Rough figures, taken from calculations and perturbed at random.

For vacancy-assisted diffusion of substitutional Y on Hf sites in monoclinic HfO₂ (charge state -5) (remark: The guest and the vacancy have formal charges of one sign, so they may repel, and be kept together only by the definition), the approximate DFT (r2SCAN) upper limit on E_mig for (1 0 0) in-plane diffusion is about 3.11 eV.
For vacancy-assisted diffusion of substitutional vanadium on Ta sites in bcc Ta, the activation energy of diffusion at the approximate DFT (r2SCAN) level of theory is about 3.84 eV.
The barrier height for electrons going from KLaTe₂ to PbBr₂ that approximate r2SCAN+rVV10 with HSE06 band edges assigns to the PbBr₂ (001) (Pnma)/KLaTe₂ (0001) (R-3m) heterojunction is about -1.16 eV.
With approximate hybrid DFT (HSE06), the metastable (2-/-) defect level below the bottom of the conduction band for a Mg–vacancy defect pair (MgZn–VIn) in InGaZnO₄ (P2/m, monoclinic, chemically ordered alloy) (remark: Mg_Zn–v_In(-2) can rearrange into a lower defect; Mg_Zn–v_In can rearrange into a lower defect) is 1.7 eV.
The value we adopt for the approximate hybrid DFT (HSE06) (-/0) defect level below the bottom of the conduction band of Ga on Si's site next to Ga on Si's site in diamond cubic Si (Fd-3m) is 0.64 eV.
Question: For the Si-on-Si₀.₇₅Ge₀.₂₅(001) heterojunction with Ga incorporated on an interfacial Ge or Si lattice site (2D concentration of 0.83×10¹⁴ atoms per cm²) (remark: the alloy is an ordered stand-in), what is the E_seg (relative to bulk Si₀.₇₅Ge₀.₂₅) in approximate DFT (r2SCAN)? Answer: 0.06 eV.
The approximate DFT (r2SCAN) value of the E_seg (from bulk Ge) for indium substituted for germanium or silicon at the interface of Ge grown on Si(001) (2D concentration of 1.69×10¹⁴ atoms per cm²) is about 0.12 eV.
Evaluating the change in the band discontinuities (Si₀.₅Ge₀.₅ minus silicon) for Sn substituting for Ge or Si at the Si₀.₅Ge₀.₅/Si(110) heterointerface (2D concentration of 0.6×10¹⁴ atoms per cm²) (remark: the alloy is an ordered stand-in) with approximate DFT (r2SCAN) gives 0.00 eV.
Evaluating the energy barrier for three-dimensional migration for Hfᵢ diffusion in corundum Al₂O₃ (charge state +4) (remark: 1 of the search's elastic bands or relaxations gave no result, which could hide a lower path) with approximate DFT (r2SCAN) gives 4.5 eV.
For C migration by the interstitial mechanism in BeO (P63mc, wurtzite, charge -2), the energy barrier for three-dimensional migration at the approximate DFT (r2SCAN) level of theory is about 1.62 eV.
Going by approximate DFT (r2SCAN), the migration barrier within the (0 0 1) plane for Hfᵢ diffusion in bulk 2H-WS₂ (charge state 0) (remark: In r2SCAN a form with the displaced host atom further from the guest, or the host further rearranged, lies up to 0.2 eV below the lowest compact form; If the spin changes on the way, to 2 unpaired electrons, the barrier in r2SCAN could be as low as 0.64 eV; If the spin changes on the way, to 2 unpaired electrons, the barrier in HSE06 could be as low as 0.69 eV) should be 0.9 eV.
If approximate DFT (r2SCAN) is used for a C–Sn defect pair (CO–SnGa) in β-Ga₂O₃ (C2/m, monoclinic), the resulting complex binding energy (C_O²⁻ + Sn_Ga⁺ -> (C_O-Sn_Ga)⁻, > 0 is attractive) is 1.8 eV.
Based on approximate r2SCAN+rVV10 with HSE06 band edges, the barrier height for electrons going from InSb to ThOS for P4/nmm ThOS(001) on F-43m InSb(110) is estimated at about -0.3 eV.
For S substituting for Ge or Si at the Si₀.₅Ge₀.₅/Si(111) heterointerface (2D concentration of 1.95×10¹⁴ atoms per cm²) (remark: the alloy is an ordered stand-in), the approximate hybrid DFT (HSE06) relative energy when substituting for Si in the bulk-like region of Si (main interface site = 0) is 0.0 eV.
Here the maximum saddle-point energy of jumps in which the solute moves for O migration by the vacancy mechanism in GaN (P63mc, wurtzite, on N's site, paired with a vacancy of N, charge +2) (remark: The guest and the vacancy have formal charges of one sign, so they may repel, and be kept together only by the definition) is given by approximate hybrid DFT (HSE06) as about 4.16 eV.
Within approximate DFT (r2SCAN), the lowest energy found relative to the nearest-neighbour configuration for defects 3.23 Å apart in charge state +2 for S on N's site next to Si on Ga's site in wurtzite GaN (P63mc) comes to -0.3 eV.
Result for substitutional Zn on Ge or Si sites at the Ge/Si₀.₂₅Ge₀.₇₅(001) interface (2D concentration of 1.59×10¹⁴ atoms per cm²) (remark: the alloy is an ordered stand-in), approximate hybrid DFT (HSE06) level, E_seg (from bulk Ge): 0.08 eV.
